Calculated results with some random noise added

approximate DFT-HSE06 run on alpha-aluminum(III) oxide (space group R3̄c), F_{O}-Hf_{Al} pair (remark: some electrons of F_O–Hf_Al(-3) may be the host's own; some electrons of F_O–Hf_Al(-4) may be the host's own) finished: transition level above valence band (-3/-4) = 8.21 eV
approximate DFT-HSE06 run on hafnium zirconate (HfZrO₄) (space group Pc), Ga_{Hf}-Ti_{Hf} pair, an ordered alloy finished: transition level above valence band (0/-1) = 1.09 eV
approximate DFT-HSE06 run on α-quartz GeO2 (space group P3121), S on O's site finished: transition level above valence band (+1/0) = 1.07 eV
approximate DFT-HSE06 run on 2H-aluminium nitride, Ga_{Al}-Nᵢ pair finished: transition level above valence band (+2/+1) = 0.79 eV
approximate DFT-HSE06 run on h-boron nitride, O_{N}-O_{N} pair (remark: the host may rearrange around O_N–O_N(-2)) finished: transition level above valence band (-1/-2) = 5.58 eV
approximate DFT-HSE06 run on α-quartz silicon(IV) oxide (space group P3₂21), Ge_{Si}-V_{Si} pair (remark: Ge_Si–v_Si(-1) may not be converged; Ge_Si–v_Si(-2) can rearrange into a lower defect; Ge_Si–v_Si(-2) may not be converged; Ge_Si–v_Si can rearrange into a lower defect) finished: transition level above valence band (-1/-2) = 4.23 eV
approximate DFT-HSE06 run on c-elemental silicon, Se_{Si}-Fᵢ pair finished: transition level above valence band (+1/0) = 1.28 eV
approximate DFT-HSE06 run on α-gallium mononitride, B_{Ga}-Cd_{Ga} pair finished: transition level above valence band (+1/0) = -0.2 eV
approximate DFT-HSE06 run on o-hafnium(IV) oxide (space group Pca2₁), C_{O}-F_{O} pair (remark: the host may rearrange around C_O–F_O(+5); C_O–F_O(+5) may not be converged) finished: transition level above valence band (+5/+4) = 3.31 eV
approximate DFT-HSE06 run on CaF2 (space group Fm-3m), vacancy of F next to interstitial H (remark: the atom fills the vacancy) finished: transition level above valence band (+2/0) = 4.16 eV
approximate DFT-HSE06 run on hexagonal lanthanum sesquioxide (space group P3̄m1), Si_{La}-V_{O} pair finished: transition level above valence band (+2/+1) = 3.87 eV
approximate DFT-HSE06 run on bixbyite diindium trioxide (space group Ia3̄), C_{O}-C_{O} pair (remark: C_O–C_O(+6) may not be converged; a level of C_O–C_O may be missing) finished: transition level above valence band (+6/+4) = 1 eV